Learned estimates of DFT results for possibly hypothetical materials.

formula; space group; system; method; remark; (+/0) CTL above the VBM [eV]
AgBe2InSe4; I-4, No. 82; In_Ag; ML-r2SCAN+rVV10 with HSE06 band edges; further charges may be stable; 1.62
Zn4Te3S; Pmn21, No. 31; Br_S; ML-DD-RSH-CAM; further charges may be stable; 2.51
KGdAc2O4I2; P4/mmm, No. 123; I_O; ML-DD-RSH-CAM; further charges may be stable; 4.43
CaV2O4; R3m, No. 160; Ca_i; ML-r2SCAN with HSE06 band edges; further charges may be stable; 2.46
cadmium oxyorthosilicate; P4/nmm, No. 129; Cl_O; ML-r2SCAN with HSE06 band edges; further charges may be stable; 2.48
Ba3NF3; P21/m, No. 11; O_N; ML-r2SCAN with HSE06 band edges; further charges may be stable; 2.20
Zr3O3N2; Cm, No. 8; C_O; ML-r2SCAN with HSE06 band edges; further charges may be stable; 1.71
anhydrous magnesium sulfate; P43212, No. 96; O_i; ML-DD-RSH-CAM; further charges may be stable; 3.36
Cu2HgIn2S5; Cm, No. 8; In_Cu; ML-r2SCAN with HSE06 band edges; further charges may be stable; 0.73
Na4Zn6Ga6Se5S12; P-1; F on S's site; ML-HSE; further charges may be stable; 2.21
BaY2TiO6; P21; Co on Y's site; ML-r2SCAN with HSE06 band edges; further charges may be stable; 1.38
yttrium(III) fluoride; Pnma, No. 62; O_F; ML-HSE; further charges may be stable; 2.10
EuGd2S4; I-42d, No. 122; Sr_Eu; ML-r2SCAN with HSE06 band edges; further charges may be stable; 0.65
K2LiCoH6; R-3m, No. 166; K_i; ML-HSE; further charges may be stable; 3.90
cubic aluminium nitride; F-43m, No. 216; Al_N; ML-r2SCAN with HSE06 band edges; further charges may be stable; 3.65
tricalcium tungstate; R-3, No. 148; F_O; ML-HSE; further charges may be stable; 3.88
Ag2GaBSe4; I-4, No. 82; Ga_Ag; ML-r2SCAN with HSE06 band edges; further charges may be stable; 1.06
majindeite (Mg2Mo3O8); -; Cu_i; ML-r2SCAN with HSE06 band edges; further charges may be stable; 2.22
germanium oxide; I-42d, No. 122; C_O; ML-HSE; further charges may be stable; 2.29
CaHg3Se4; P-43m, No. 215; Hg_i; ML-HSE; further charges may be stable; 0.91
BaAg8S5; P21/m, No. 11; Ca_Ba; ML-r2SCAN+rVV10 with HSE06 band edges; further charges may be stable; 0.01
SrSc2S4; Cmcm, No. 63; F_S; ML-r2SCAN+rVV10 with HSE06 band edges; further charges may be stable; 1.82
Co2Zr4O11; C2/c, No. 15; Co_Zr; ML-HSE; further charges may be stable; 0.45
CsMgF3; Pm-3m; F vacancy; ML-DD-RSH-CAM; further charges may be stable; 8.55